Machine-learning estimates, not calculations

Calculations on the cubic Ti$_3$InN(100)/hexagonal Ti$_2$GaC(0001) interface with ML-predicted r²SCAN+rVV10 yield a work of separation of 3.6 J/m².